CsLaCdSe3 in Cmcm, (001) surface by ML-r²SCAN -> ionization potential 4.93 eV
Ba3NaSbO6 in R-3c, No. 167, (11-20)-oriented surface by ML-r²SCAN -> ionization potential 3.57 eV
Hg2CdSeS2 in Cm, No. 8, (110)-oriented surface by ML-r²SCAN+rVV10 -> ionization potential 5.84 eV
SrSnSe2 in P6_3/m, No. 176, (0001)-oriented surface by ML-r²SCAN+rVV10 -> ionization potential 4.86 eV
CuZn2V2O8 in P2_1/c, No. 14, (101)-oriented surface by ML-r²SCAN+rVV10 -> ionization potential 7.12 eV
C2ONCl in P-1, (102) surface by ML-r²SCAN -> ionization potential 7.23 eV
LiGaSnO4 in Imma, (110) surface by ML-r²SCAN -> ionization potential 6.51 eV
SrHfO3 (strontium hafnate) in C2/c, No. 15, (20-1)-oriented surface by ML-r²SCAN+rVV10 -> ionization potential 5.36 eV
CoGaCrO4 in P4_122, No. 91, (110)-oriented surface by ML-r²SCAN+U -> ionization potential 5.15 eV
Ga2AlRhS6 in P21/m, (100) surface by ML-r²SCAN -> ionization potential 6.11 eV
TiSnO3 in P4mm, No. 99, (100)-oriented surface by ML-r²SCAN+U+rVV10 -> ionization potential 5.20 eV
La3AmO7 in Cmcm, No. 63, (011)-oriented surface by ML-r²SCAN -> ionization potential 5.00 eV